Output of a DFT surrogate for possibly hypothetical materials

Task: estimate the ML-r2SCAN on a learned potential's paths result for zinc vacancy diffusion in cubic ZnPd (space group Pm3̄m, No. 221) (path: the easiest).
Answer: migration barrier 0.77 eV